| formula | symmetry | theory | cohesive energy with spin-orbit coupling [eV/atom] |
|---|---|---|---|
| AuLa4S2Sb | P2/m, monoclinic | ML-r²SCAN+rVV10 | 5.43 |
| CoLi5O2Po | P4/mmm, tetragonal | ML-r²SCAN+rVV10 | 3.59 |
| Y-Co-Ir-Pt compound YCo2IrPt4 | P-421m, tetragonal | ML-r2SCAN | 5.47 |
| C14H14BrCaO6 | P21 | ML-r²SCAN+rVV10 | 5.02 |
| Co-Ta-V compound Co3Ta2V7 | Immm, orthorhombic | ML-r2SCAN | 5.25 |
| YNbPt2Sn2 | Pmn21 | ML-r2SCAN | 5.41 |
| Ba2InN3Nb3Rh | Pmmm, orthorhombic | ML-r2SCAN | 5.49 |
| Mg2HgSe3 (magnesium mercury selenide) | Cc, monoclinic | ML-r²SCAN+rVV10 | 3.06 |